Surrogate-model predictions

{"formula": "monoclinic HfO2", "sg": "P21/c", "case": "Mg on Hf's site next to interstitial Be", "xc": "surrogate HSE06", "remark": "shallow levels aren't counted", "transition level above valence band (0/-2) [eV]": 5.02}
{"formula": "silicon", "case": "Pd_Si substitutional defect next to an interstitial Si atom", "xc": "ML-estimated HSE06", "remark": "shallow levels aren't counted", "position of the +1/0 level above the VBM [eV]": 0.49}
{"formula": "monoclinic ZrO2", "sg": "P21/c", "case": "complex of the Al-on-Zr substitution and one Li atom in an interstitial position at nearest-neighbour separation", "xc": "estimated HSE06", "binding energy in the neutral charge state [eV]": 5.15}
{"formula": "monoclinic Ga2O3", "case": "Li_Ga-Na_i pair", "xc": "ML-predicted HSE06", "remark": "shallow levels aren't counted", "transition level above valence band (+2/+1) [eV]": 0.61}